Learned estimates of DFT results for possibly hypothetical materials (not first-principles results).

ML-r2SCAN meta-GGA run on orthorhombic ScNiRuZn in No. 47 finished: optical reflectivity R at 450 nm = 51.2 %
ML-r2SCAN meta-GGA run on Sr2Mg3Al in P-31m finished: optical reflectivity R at 450 nm = 61.7 %
ML-r2SCAN meta-GGA run on SrCuZnAl in R3m finished: optical reflectivity R at 450 nm = 42.1 %
ML-r2SCAN meta-GGA run on Ti4Mn3Al in R-3m finished: optical reflectivity R at 450 nm = 51.6 %
ML-r2SCAN meta-GGA run on tetragonal In2CuTiO in No. 123 finished: optical reflectivity R at 450 nm = 55.9 %
ML-r2SCAN meta-GGA run on Y2AuTe in Cmcm finished: optical reflectivity R at 450 nm = 27.6 %
ML-r2SCAN meta-GGA run on Ti4GaSbC2 in P-6m2 finished: optical reflectivity R at 450 nm = 43.5 %
ML-r2SCAN meta-GGA run on hexagonal Sr10Ge7O3 in No. 187 finished: optical reflectivity R at 450 nm = 35.8 %
ML-r2SCAN meta-GGA run on BaCu2Zn2 in P63/mmc finished: optical reflectivity R at 450 nm = 53.6 %
ML-r2SCAN meta-GGA run on tetragonal LaIn4Ni2 in No. 136 finished: optical reflectivity R at 450 nm = 55.4 %
ML-r2SCAN meta-GGA run on rhombohedral Ni3PtIn4 in No. 166 finished: optical reflectivity R at 450 nm = 43.8 %
ML-r2SCAN+rVV10 run on cubic erbium antimonide in No. 225 finished: optical reflectivity R at 450 nm = 39.0 %
ML-r2SCAN meta-GGA run on monoclinic Ba3Ni2Ge4 in No. 12 finished: optical reflectivity R at 450 nm = 37.1 %
ML-r2SCAN+rVV10 run on trigonal Y2In2Te5 in No. 164 finished: optical reflectivity R at 450 nm = 36.4 %
ML-r2SCAN meta-GGA run on Ta4NbGeC2 in P-6m2 finished: optical reflectivity R at 450 nm = 48.9 %
ML-r2SCAN+rVV10 run on rhombohedral SbAsP2 in No. 160 finished: optical reflectivity R at 450 nm = 56.9 %
ML-r2SCAN meta-GGA run on Ta18Zn2PdNO2 in P-1 finished: optical reflectivity R at 450 nm = 52.1 %
ML-r2SCAN meta-GGA run on Ba2Ag3InGa4 in P-4m2 finished: optical reflectivity R at 450 nm = 49.7 %
ML-r2SCAN meta-GGA run on monoclinic MgAg8In2 in No. 12 finished: optical reflectivity R at 450 nm = 72.0 %
ML-r2SCAN meta-GGA run on tetragonal Ni9SnPd2 in No. 123 finished: optical reflectivity R at 450 nm = 61.1 %
ML-r2SCAN meta-GGA run on orthorhombic Mg8Nb3In6Ga10Ir9 in No. 38 finished: optical reflectivity R at 450 nm = 48.9 %
ML-r2SCAN meta-GGA run on rhombohedral Tl3RhO6 in No. 148 finished: optical reflectivity R at 450 nm = 26.6 %
ML-r2SCAN meta-GGA run on WBr14Nb in Cmmm finished: optical reflectivity R at 450 nm = 23.3 %
ML-r2SCAN meta-GGA run on tetragonal Ba5MgCu4 in No. 123 finished: optical reflectivity R at 450 nm = 47.1 %
ML-r2SCAN+rVV10 run on hexagonal SrZr4Sn5Te4S4 in No. 174 finished: optical reflectivity R at 450 nm = 44.0 %
ML-r2SCAN meta-GGA run on tetragonal Ti5Os4Si in No. 123 finished: optical reflectivity R at 450 nm = 57.5 %
ML-r2SCAN+rVV10 run on Sr6Mg4Ga5P20 in P3m1 finished: optical reflectivity R at 450 nm = 34.0 %
ML-r2SCAN meta-GGA run on tetragonal SmGa2Ge2 in No. 139 finished: optical reflectivity R at 450 nm = 62.9 %
ML-r2SCAN meta-GGA run on Sr3TiAlGe3 in C2 finished: optical reflectivity R at 450 nm = 42.8 %
ML-r2SCAN meta-GGA run on trigonal Sr3Al2VO9 in No. 164 finished: optical reflectivity R at 450 nm = 13.7 %
ML-r2SCAN meta-GGA run on Y2AgGa4Fe3 in P-4m2 finished: optical reflectivity R at 450 nm = 46.6 %
ML-r2SCAN meta-GGA run on monoclinic Ba3Pt2Al4 in No. 12 finished: optical reflectivity R at 450 nm = 41.4 %